Neural-network predictions for real and hypothetical materials.

formula	symmetry	theory	valence band maximum below the vacuum level [eV]
Zn5Si28P4 (100)	P2/m, no. 10	ML-r²SCAN	4.7